Provenance: each value below was estimated by a machine-learned model emulating the named method, and none was calculated or measured. Some random noise has been added.

For C substituting for Te directly beside H occupying one Te site in ZnTe, the association energy (energy released on pairing, with all species neutral) at the surrogate HSE06 level of theory is 1.0 eV.
With the surrogate r2SCAN functional, the best-site segregation energy for the C_Ge substitutional defect at an interface site in the PtGa2/Ge(111) stack (remark: an idealized interface) works out to 0.5 eV.
In this work, the neutral binding energy (referenced to the two isolated neutral defects, positive if pairing is favoured) for a defect pair in rhombohedral LaAlO3 with the Sb-on-La substitution next to a single Cu interstitial at the surrogate HSE06 level is 2.3 eV.
[surrogate HSE06] The complex binding energy (sum of the two neutral formation energies minus that of the neutral pair) for the first-neighbour pair formed by the H_Ge substitutional defect and an extra Ru atom between lattice sites in Ge is 2.3 eV.
With the surrogate r2SCAN functional, the work of separation (relaxed, with the impurity staying on whichever surface gives the lower energy) for Ni(001) on O-ended PtCoO2(0001) (delafossite structure) with 8.3e14 atoms/cm² of Mg trapped beneath the film (remark: not checked against measurements) works out to about 2.97 J/m².
